Surrogate-model predictions

Within ML-r²SCAN+rVV10, the orthorhombic CaAg(010)/β-Co(110) interface is found to have a W_sep of 2.2 J/m^2.

the body-centered cubic Li(110)/tetragonal Nb5Te4(110) interface was studied in ML-r²SCAN+rVV10, where its W_sep equals 1.18 J/m^2.

Within ML-r²SCAN+rVV10, the face-centered cubic Pd(100)/rhombohedral Ti2O3(11-20) interface is found to have a W_sep of 2.45 J/m^2.

Within ML-r²SCAN+rVV10, the tetragonal BaNb4O6(001)/trigonal CaMg2As2(10-11) interface (remark: this method failed a lab check: work of separation) is found to have a W_sep of 1.34 J/m^2.

Within ML-r²SCAN+rVV10, R-3m BaSiF6(10-10) on Fm-3m MnS(100) is found to have a W_sep of 0.44 J/m^2.

the rhombohedral Sb(0001)/cubic CdSe(111)A interface was studied in ML-r²SCAN+rVV10 (remark: this method failed a lab check: work of separation), where its W_sep equals 0.38 J/m^2.

Within ML-r²SCAN+rVV10, the CuAu-I-type MnPt(001)/tetragonal BaWO4(001) interface (remark: this method failed a lab check: work of separation) is found to have a W_sep of 1.02 J/m^2.

the hexagonal K3Bi(0001)/rhombohedral MgPSe3(0001) interface was studied in ML-r²SCAN+rVV10, where its W_sep equals 0.33 J/m^2.

the body-centered cubic Nb(110)/cubic LaTe(100) interface was studied in ML-r²SCAN+rVV10, where its W_sep equals 1.88 J/m^2.

Within ML-r²SCAN+rVV10, the WC-type ZrTe(10-11)/cubic pyrochlore Ca2Nb2O7(110) interface (remark: this method failed a lab check: work of separation) is found to have a W_sep of 1.28 J/m^2.

Within ML-r²SCAN+rVV10, R-3m NaErS2(10-14) on P-4m2 Ga2AsP(001) [zincblende (100)] is found to have a W_sep of 0.86 J/m^2.

Within ML-r²SCAN+rVV10, the inverse perovskite Ti3InN(100)/hexagonal YSi2(11-20) interface is found to have a W_sep of 2.91 J/m^2.

Fm-3m NbN(100) on I4/mmm Gd2BiO2(001) was studied in ML-r²SCAN+rVV10, where its W_sep equals 2.04 J/m^2.

Within ML-r²SCAN+rVV10, P-3m1 Ta2C(0001) on F-43m SiC(110) (remark: this method failed a lab check: work of separation) is found to have a W_sep of 4.37 J/m^2.

Within ML-r²SCAN+rVV10, the B2 TbZn(100)/tetragonal BaHI(001) interface (remark: this method failed a lab check: work of separation) is found to have a W_sep of 0.63 J/m^2.

Within ML-r²SCAN+rVV10, P63/mmc Zr2N2S(0001) on P4/nmm AcOBr(001) is found to have a W_sep of 0.28 J/m^2.